Predictions of a model fitted to DFT (not first-principles results):

ML-r²SCAN with hybrid band edges predicts that a-Si0.7La0.3O1.85/1L-WSe2 (remark: a learned potential made the glass; this method failed a lab check) has a conduction band discontinuity (barrier for electrons) of 2.23 eV.
ML-r²SCAN+rVV10 predicts that the (31-3) surface of Ga5Sn2Bi5 (C2/m, no. 12) has a workfunction of 4.14 eV.